Predictions of a model fitted to DFT for known or invented materials (not calculations):

InSr3Na3As4 [P63mc, no. 186] by ML-r²SCAN+rVV10 -> lattice vibrational free energy at 298 K -45 meV atom⁻¹
Hg5Cd3Tl4Te6S4 [Cc, no. 9] by ML-DFT-r2SCAN -> lattice vibrational free energy at 298 K -81 meV atom⁻¹
Li5InO4 [P2/m] by ML-DFT-r2SCAN -> lattice vibrational free energy at 298 K 55 meV atom⁻¹
Rh2Pd7La4CaO3 [C2/m, no. 12] by ML-DFT-r2SCAN -> lattice vibrational free energy at 298 K -33 meV atom⁻¹
Bi2Sr2O7 [Imma, no. 74] by ML-DFT-r2SCAN -> lattice vibrational free energy at 298 K 18 meV atom⁻¹
PtLu6O12 [R-3, no. 148] by ML-DFT-r2SCAN -> lattice vibrational free energy at 298 K 26 meV atom⁻¹
Pt4Nb3As4 [I-42m, no. 121] by ML-DFT-r2SCAN -> lattice vibrational free energy at 298 K -25 meV atom⁻¹
Ni3Cu3Sc4Zr4O20 [R3m, no. 160] by ML-r²SCAN+U -> lattice vibrational free energy at 298 K 38 meV atom⁻¹
La3NiInS7 [P63] by ML-DFT-r2SCAN -> lattice vibrational free energy at 298 K -20 meV atom⁻¹
Li2MgGeTe4 [I-42m] by ML-r²SCAN+rVV10 -> lattice vibrational free energy at 298 K -33 meV atom⁻¹
ThPN3 [Cmcm, no. 63] by ML-DFT-r2SCAN -> lattice vibrational free energy at 298 K 65 meV atom⁻¹
CuFeO2 [R-3m] by ML-r²SCAN+U -> lattice vibrational free energy at 298 K 29 meV atom⁻¹